README: all listed values are machine-learned estimates of what the stated method would give and should not be cited as calculations or measurements. Some random noise has been added.

Within the ML-estimated HSE06 approximation, the binding energy (drop in energy from two distant neutral defects to one neutral pair) for a single Pd adatom immediately neighbouring a single Pd adatom in monolayer WSe2 takes the value about 1.43 eV.
With exchange and correlation described by ML-estimated HSE06, the complex binding energy (sum of the two neutral formation energies minus that of the neutral pair) for a pair of adjacent defects in cubic BN comprising a single Au interstitial and interstitial Ta is 2.97 eV.
Checked the ML-estimated HSE06 neutral complex binding energy for a pair of adjacent defects in AlN (P63mc) comprising the Ta-on-Al substitution and the Mo_i defect and got about 0.9 eV.
The predicted defect binding energy (pair and separate parts all uncharged, positive means bound) for interstitial O as a nearest neighbour of Se substituting for O in α-Al2O3, using ML-estimated HSE06, is 0.6 eV.
Going by ML-estimated HSE06, the pair stabilization energy (energy saved by combining two neutral defects into a neutral complex) for an extra Fe atom between lattice sites and O at an interstitial site side by side in MgO (Fm-3m) should be 5.29 eV.
Method: ML-estimated HSE06; property: binding energy; structure: zinc-blende ZnSe containing substitutional S on the Se site and one B atom in an interstitial position as nearest neighbours (remark: all defects neutral); value: about 1.04 eV.
